ML-r2SCAN with HSE06's shift gives amorphous Sn79Zn11Mg10 oxide (remark: a learned potential made the glass; this method failed a lab check) an estimated Tauc band gap of 2.3 eV.
ML-r2SCAN+rVV10 predicts that orthorhombic ordered Te1.8S1.2As2 (Pnn2, orthorhombic) has a formation energy per atom of 0.0 eV/atom.
ML-r2SCAN+rVV10 gives the Ir (111)/zinc blende-type SiC (110) interface (remark: this method failed a lab check) a work of separation of 4.0 J m⁻².
ML-r2SCAN+rVV10 gives Zr3SeCl7 (P3m1) an estimated band gap of 0.5 eV.
ML-r2SCAN+U gives monoclinic AlMnO6Te (C2/c, monoclinic) (T/K = 300) a lattice thermal conductivity κl in the absence of isotopic disorder of 10 W/m·K.
ML-r²SCAN gives the (11-2) surface of ZrV5C6 (C2/m) an E_ads(O) from r2SCAN of -0.2 eV.
ML-r²SCAN predicts that Na2MgZnSn2SO6 (Cc) has a shear modulus μ of 41 GPa.
ML-r²SCAN predicts that tetragonal In10NiY2 (I4/mmm, tetragonal) has an estimated band gap of 0.0 eV.